Values estimated by a neural network for known or invented materials (not simulated directly).

ML-r2SCAN+rVV10 run on Cs2MgBr3Cl [#71] finished: mh* = 2.51 m₀
ML-r2SCAN+U run on Li4NiRuO6 [#5] finished: mh* = 5.6 m₀
ML-r²SCAN run on AgAlTe2 [Pna21] finished: mh* = 0.69 m₀
ML-r2SCAN+rVV10 run on K2Ba3U2CdS13 [#12] finished: mh* = 2.79 m₀
ML-r²SCAN run on RbGaSiO4 [#159] finished: mh* = 3.7 m₀
ML-r2SCAN+U run on Cu2CSiO5 [#134] finished: mh* = 6.7 m₀
ML-r2SCAN+rVV10, averaged at 300 K run on CdBe2Te3 [#43] finished: average hole effective mass = 0.52 m₀
ML-r2SCAN+rVV10 run on K3LiNp2S6 [C2/m] finished: mh* = 15.5 m₀
ML-r2SCAN+U run on GdMgNpO6 [#163] finished: mh* = 3.12 m₀
ML-r2SCAN+U run on Ag2NiO4 [#88] finished: mh* = 3.7 m₀
ML-r2SCAN+rVV10 run on PuNaSe2 [#11] finished: mh* = 1.61 m₀
ML-r2SCAN, averaged at 300 K, over all directions run on CdSb2O6 [P-31m] finished: average hole effective mass = 3.3 m₀
ML-r2SCAN+rVV10, averaged at 300 K run on NASICON-type KZr2(AsO4)3 finished: average hole effective mass = 2.98 m₀
ML-r2SCAN+rVV10 run on Sr2Bi2S5 [P-3m1] finished: mh* = 1.04 m₀
ML-r²SCAN run on PbHfGeO5 [#2] finished: mh* = 1.74 m₀
ML-r²SCAN run on SrPd3Ti4O12 [#204] finished: mh* = 3.7 m₀
ML-r2SCAN+rVV10 run on Rb6H2Cl3F [#12] finished: mh* = 16.1 m₀
ML-r2SCAN+U+rVV10 run on Cs2BaCl4 [#139] finished: mh* = 3.7 m₀
ML-r2SCAN+rVV10 run on In3Sn3PtI10 [#2] finished: mh* = 1.17 m₀
ML-r2SCAN+rVV10 run on Cs2GaBTe5 [P-1] finished: mh* = 1.61 m₀
ML-r2SCAN+U run on CoFeAl2O6 [#15] finished: mh* = 5.1 m₀
ML-r2SCAN+rVV10 run on ordered KI0.5Br0.25Cl0.25 [#5] finished: mh* = 3.15 m₀
ML-r2SCAN+U+rVV10 run on RbCaMnBr5 [#15] finished: mh* = 4.6 m₀
ML-r2SCAN+rVV10 run on FrAsH [R3] finished: mh* = 1.96 m₀
ML-r2SCAN+U run on TlSiCrO4 [#74] finished: mh* = 2.26 m₀
ML-r2SCAN+rVV10 run on C9H12ClN3O4 [#2] finished: mh* = 8.6 m₀
ML-r²SCAN run on YVIr2Sb2 [Pmn21] finished: mh* = 1.02 m₀
ML-r2SCAN+rVV10 run on SrBi2S5 [Cc] finished: mh* = 1.46 m₀
ML-r2SCAN+rVV10 run on ordered ScOI0.5Br0.5 [#12] finished: mh* = 0.95 m₀
ML-r2SCAN+rVV10 run on ordered Cs1.5Na0.5CuCl4 [#12] finished: mh* = 5.6 m₀
ML-r²SCAN run on LiMnPaS4 [Imma] finished: mh* = 1.74 m₀
ML-r²SCAN run on Ba2SrTeO6 [#3] finished: mh* = 5.7 m₀